Calculated results with some random noise added

We ran approximate hybrid DFT (HSE06) on the Ca_Hf–Sr_Hf center in monoclinic hafnium dioxide [No. 14] (remark: the host may rearrange around Ca_Hf–Sr_Hf(-2); the host may rearrange around Ca_Hf(0)) and found that its binding energy Eb for Ca_Hf⁰ + Sr_Hf²⁻ -> (Ca_Hf-Sr_Hf)²⁻ (positive if bound) is 1.46 eV.
When the Si_Al–Ti_Al center in sapphire (aluminium oxide) is calculated with approximate hybrid DFT (HSE06), the binding energy Eb for Si_Al⁻ + Ti_Al⁻ -> (Si_Al-Ti_Al)²⁻ (positive if bound) is 0.26 eV.
We ran approximate hybrid DFT (HSE06) on Ge on Ga's site next to Mn on Ga's site in wurtzite GaN [P63mc] and found that its binding energy Eb for Ge_Ga⁺ + Mn_Ga⁻ -> (Ge_Ga-Mn_Ga)⁰ (positive if bound) is 0.59 eV.
When the P_S–Vac_Mo center in molybdenite (molybdenum(IV) sulfide) [No. 194] is calculated with approximate hybrid DFT (HSE06) (remark: P_S–v_Mo can rearrange into a lower defect), the binding energy Eb for P_S⁻ + Vac_Mo⁻ -> (P_S-Vac_Mo)²⁻ (positive if bound) is 0.57 eV.
We ran approximate hybrid DFT (HSE06) on the N_S–Re_W center in 2H-tungsten disulphide (remark: the donor level of Re_W is probably too deep) and found that its binding energy Eb for neutral defects (positive if bound) is 1.35 eV.
When C on Si's site next to a vacancy of Si in 3C-SiC [F-43m] is calculated with approximate hybrid DFT (HSE06) (remark: C_Si–v_Si can rearrange into a lower defect; v_Si can rearrange into a lower defect), the binding energy Eb for neutral defects (positive if bound) is 0.13 eV.
When Si on Zr's site next to Si on Zr's site in monoclinic ZrO2 [P21/c] is calculated with approximate hybrid DFT (HSE06) (remark: some electrons of Si_Zr–Si_Zr(-2) may be the host's own; some electrons of Si_Zr(-2) may be the host's own), the binding energy Eb for EF at the CBM (positive if bound) is 0.5 eV.
When the Ga_As–Sn_Ga center in zinc-blende gallium(III) arsenide is calculated with approximate hybrid DFT (HSE06) (remark: Ga_As–Sn_Ga(0) can rearrange into a lower defect), the binding energy Eb for Ga_As⁻ + Sn_Ga⁺ -> (Ga_As-Sn_Ga)⁰ (positive if bound) is 0.89 eV.
We ran approximate hybrid DFT (HSE06) on Se on Si's site next to interstitial Si in diamond cubic Si [Fd-3m] (remark: Se_Si–Si_i(0) has rearranged away from the named sites) and found that its binding energy Eb for neutral defects (positive if bound) is 3.05 eV.
We ran approximate hybrid DFT (HSE06) on the C_B–Si_B center in h-boron nitride and found that its binding energy Eb for C_B⁺ + Si_B⁰ -> (C_B-Si_B)⁺ (positive if bound) is -0.01 eV.
We ran approximate hybrid DFT (HSE06) on the Al_Ge–Ga_Ge center in rutile germanium oxide and found that its binding energy Eb for neutral defects (positive if bound) is -0.43 eV.
When the Hf_Ga–Hf_Ga center in beta-gallia [No. 12] is calculated with approximate hybrid DFT (HSE06), the binding energy Eb for neutral defects (positive if bound) is -0.53 eV.
When the N_Ge–N_Ge center in alpha-germanium is calculated with approximate hybrid DFT (HSE06), the binding energy Eb for N_Ge⁰ + N_Ge⁰ -> (N_Ge-N_Ge)⁰ (positive if bound) is 2 eV.
We ran approximate hybrid DFT (HSE06) on the Ge_Al–Zn_Al center in w-aluminium nitride and found that its binding energy Eb for Ge_Al⁺ + Zn_Al⁰ -> (Ge_Al-Zn_Al)⁺ (positive if bound) is 0 eV.
When the F_O–Vac_Al center in rhombohedral perovskite lanthanum aluminum oxide is calculated with approximate hybrid DFT (HSE06), the binding energy Eb for F_O⁺ + Vac_Al³⁻ -> (F_O-Vac_Al)²⁻ (positive if bound) is 1.03 eV.
We ran approximate hybrid DFT (HSE06) on the Mg_Hf–Y_Hf center in monoclinic hafnium zirconate (HfZrO4) [No. 7] (chemically ordered alloy) (remark: Mg_Hf–Y_Hf(-3) can rearrange into a lower defect; Mg_Hf–Y_Hf can rearrange into a lower defect) and found that its binding energy Eb for EF at midgap (positive if bound) is 0 eV.